## CaTiO<sub>3</sub> (010) grown on LaH<sub>2</sub> (110)
ML-r2SCAN+rVV10 results
remark: this method failed a lab check
work of separation: 2.1 J/m2

## TbHg (110) grown on Bi<sub>2</sub>SiO<sub>5</sub> (100)
ML-r2SCAN+rVV10 results
remark: this method failed a lab check
work of separation: 3.0 J/m2

## Pt (100) grown on GaP (100), fit 3
ML-r2SCAN+rVV10 results
remark: this method failed a lab check
work of separation: 4.0 J/m2

## Cu<sub>2</sub>CdSiS<sub>4</sub> (110) grown on CaS (100)
ML-r2SCAN+rVV10 results
remark: this method failed a lab check
work of separation: 0.5 J/m2

## InTaO<sub>4</sub> (110) grown on Bi<sub>2</sub>MgO<sub>6</sub> (100)
ML-r2SCAN+rVV10 results
remark: this method failed a lab check
work of separation: 1.5 J/m2

## Ni<sub>3</sub>Ge (100) grown on SrCuAs (11-20)
ML-r2SCAN+rVV10 results
remark: this method failed a lab check
work of separation: 2.7 J/m2

## Bi<sub>2</sub>Te<sub>2</sub>S (0001) grown on CaB<sub>2</sub>O<sub>4</sub> (001), fit 2
ML-r2SCAN+rVV10 results
remark: this method failed a lab check
work of separation: 0.2 J/m2

## RbYS<sub>2</sub> (11-20) grown on Ag<sub>2</sub>BaS<sub>2</sub> (0001)
ML-r2SCAN+rVV10 results
remark: this method failed a lab check
work of separation: 0.8 J/m2

## I-42m Cu2HgGeS4(001) on Cmcm DyCl3(001)
ML-r2SCAN+rVV10 results
remark: this method failed a lab check
work of separation: 0.2 J/m2

## Pbam PbZrO3(001) on R-3 Ba2BiSbO6(11-20)
ML-r2SCAN+rVV10 results
remark: this method failed a lab check
work of separation: 1.3 J/m2

## R-3 CaPtF6(01-12) on Fm-3m PaN(100)
ML-r2SCAN+rVV10 results
remark: this method failed a lab check
work of separation: 4.5 J/m2

## FeAl<sub>6</sub> (100) grown on MgTe (11-20)
ML-r2SCAN+rVV10 results
remark: this method failed a lab check
work of separation: 0.8 J/m2